{"formula": "Bi3ScTe2O4", "sg": "No. 2", "xc": "ML-r2SCAN shifted to the HSE06 gap", "static refractive index n(0)": 3.35}
{"formula": "melt-quenched amorphous Ta2O5-Al2O3 (molar ratio 60:40)", "xc": "ML-r2SCAN+rVV10", "remark": "a learned potential made the glass", "average cation CN": 5.16}
{"formula": "Nb2VNaO4", "sg": "No. 164", "xc": "ML-r²SCAN", "phonon cutoff frequency [cm⁻¹]": 655}
{"formula": "MnNi4Zr2Si3", "sg": "No. 115", "xc": "ML-r²SCAN", "C33 [GPa]": 253}
{"formula": "La3C2", "sg": "No. 166", "xc": "ML-r2SCAN+rVV10", "C33 [GPa]": 49}
{"formula": "CrMgSeF5", "sg": "No. 2", "xc": "ML-r2SCAN+U", "estimated hydrostatic deformation potential of the lowest direct gap (dE/d ln V) [eV]": -0.47}
{"formula": "Na4Bi3Si3O12Cl", "sg": "P-43n", "case": "at 300 K", "xc": "ML-r²SCAN", "v_median of heat-carrying phonons [km s⁻¹]": 1.97}
{"formula": "Al10CsTe3", "sg": "No. 8", "xc": "ML-r²SCAN", "DOS at EF [per eV per atom]": 0.244}
{"formula": "C9H10O2(110) slab", "sg": "No. 4", "case": "from the bulk band edges", "xc": "ML-HSE06", "EA [eV]": 1.92}
{"formula": "Al2Au3RhLa2", "sg": "No. 156", "xc": "ML-r²SCAN", "bulk modulus under hydrostatic loading [GPa]": 90}
{"formula": "Mo2CdCaO8", "sg": "No. 119", "xc": "ML-r2SCAN shifted to the HSE06 gap", "birefringence at a wavelength of 589 nm": 0.134}
{"formula": "CCsO3", "sg": "No. 57", "xc": "ML-r²SCAN", "r²SCAN bandgap excluding SOC [eV]": 4.28}